Q: What does ML-r2SCAN+rVV10 with HSE06 band edges give for F-43m TiCoSb(110) on Fm-3m BaTe(100)?
A: The valence offset (film less substrate) is 1.02 eV.

Q: What does ML-r2SCAN+rVV10 with HSE06 band edges give for a RbSmSe$_2$(10$\bar{1}$4) (R$\bar{3}$m)/Si$_2$N$_2$O(110) (Cmc2$_1$) stack (remark: 4f levels left out)?
A: The valence offset (film less substrate) is 1.37 eV.